Please note that all values here are machine-learned estimates of the indicated method's results, not actual calculations or measurements. Some random noise has been added.

[surrogate r²SCAN] The relaxed interfacial work of separation for the Na(110)/rhombohedral perovskite-structured LaAlO3(11-20) interface with S at 1.00 monolayer coverage (remark: not checked against measurements) is about 0.2 J m-2.
The work of adhesion (energy per area to part the interface into relaxed surfaces, leaving the impurity where the energy is lower) obtained with surrogate r2SCAN+rVV10 for Ag(001) on fluorite-structured CaF2(111) with 7.9e14 Cr atoms per square centimetre trapped beneath the film (remark: this method failed a lab check: a work of adhesion's change between two substrates) is 0.9 J m-2.
The relaxed separation energy per unit area obtained with surrogate r2SCAN+rVV10 for the Ta(110)-on-wurtzite-structured BeO(11-20) interface carrying an amount of Cr equivalent to 1.00 ML (remark: this method failed a lab check: a work of adhesion's change between two substrates) is 2.05 J m-2.
Here the separation energy per unit area (after relaxation, impurity kept on the side that minimizes the energy) for Al3Sc(111) bonded to molybdenum disilicide-structured WSi2(001) with 4.9 atoms of B per square nanometre in between (remark: this method has passed no lab check, and failed one on pairs that react) is given by surrogate r2SCAN+rVV10 as 2.64 J m-2.
With surrogate r²SCAN, the impurity-modified work of separation for the Au(111)/FeSi-structured RhSi(001) interface after the addition of Ti impurities at 2.7e14 cm⁻² (remark: not checked against measurements) is about 1.9 J m-2.
As for a layer of Cu(111) on a substrate of rutile-structured IrO2(101) with Cl at an areal density of 4.1 nm^-2 sandwiched between them (remark: this method has passed no lab check, and failed one on pairs that react), the interfacial work of separation with surrogate r2SCAN+rVV10 comes out at about 1.1 J m-2.
For the relaxed separation work (lower of the values for leaving the impurity on the film or on the substrate) of the Cu(111)/Fe2P-structured Pd2Si(10-11) interface after the addition of 11.7 atoms/nm² of C (remark: this method has passed no lab check, and failed one on pairs that react), surrogate r2SCAN+rVV10 yields 1.57 J m-2.
Entry for the Sb(0001)/ruthenium diboride-structured RuB2(110) stack with 13.7 atoms of S per square nanometre between the layers (remark: this method has passed no lab check, and failed one on pairs that react): surrogate r2SCAN+rVV10 relaxed separation energy per unit area = 0.7 J m-2.
In the case of the Ag(111)/molybdenum disilicide-structured MoSi2(001) interface with Si impurities at 1.2e15 cm⁻² (remark: not checked against measurements), the work of separation from surrogate r²SCAN is 1.4 J m-2.
Entry for the Sn(100)/TaN(110) (rock salt type) interface with Cl at a coverage of 1/2 ML (remark: not checked against measurements): surrogate r²SCAN relaxed separation energy per unit area = about 0.1 J m-2.
The predicted work of separation (relaxed, with the impurity staying on whichever surface gives the lower energy) for a layer of Tl(0001) on a substrate of Ti-ended 211 MAX-structured Ti2AlN(0001) with 7.0 C atoms per square nanometre sandwiched between them (remark: not checked against measurements), using surrogate r²SCAN, is 1.6 J m-2.
In surrogate r²SCAN, the relaxed adhesion energy (work per area to split the interface, minimized over which surface keeps the impurity) associated with CoAl(110) on TiO2(101) (rutile type) with N at a coverage of 0.56 ML between them (remark: not checked against measurements) is 0.8 J m-2.
Density functional theory with surrogate r2SCAN+rVV10 puts the work of adhesion (energy per area to part the interface into relaxed surfaces, leaving the impurity where the energy is lower) for Sn(100) deposited over Cl at 0.60 monolayer coverage on Mo-ended cubic perovskite-structured SrMoO3(001) (remark: this method has passed no lab check, and failed one on pairs that react) at about 0.8 J m-2.
For reference, the surrogate r²SCAN work of adhesion (energy per area to part the interface into relaxed surfaces, leaving the impurity where the energy is lower) for the Pd(111)/delafossite-structured PdCoO2(01-12) stack with O at an areal density of 4.8 nm^-2 between the layers (remark: not checked against measurements) is 1.0 J m-2.
Method: surrogate r²SCAN; property: interfacial work of separation (both surfaces relaxed, impurity retained by the one that binds it more strongly); structure: the Sr(001)/BaO-ended cubic perovskite-structured BaZrO3(001) boundary decorated with 1/2 ML of H (remark: not checked against measurements); value: about 0.77 J m-2.
The relaxed work of separation (cost per unit area of detaching the film, with the impurity on the more favourable face) obtained with surrogate r²SCAN for the Ni(111)/ZrO2(001) (tetragonal zirconia type) interface after the addition of a sheet density of 1.3e15 Al atoms per cm² (remark: not checked against measurements) is 1.5 J m-2.
Here the work of adhesion (energy per area to part the interface into relaxed surfaces, leaving the impurity where the energy is lower) for the Tl(0001)/molybdenum disilicide-structured MoSi2(101) interface after the addition of O at an areal density of 5.3 nm^-2 (remark: this method has passed no lab check, and failed one on pairs that react) is given by surrogate r2SCAN+rVV10 as about 1.14 J m-2.
If surrogate r²SCAN is used for Pt-ended delafossite-structured PtCoO2(0001) coated with Fe(110), with 8.8 N atoms per square nanometre at the boundary (remark: not checked against measurements), the resulting relaxed interfacial work of separation is 3.4 J m-2.
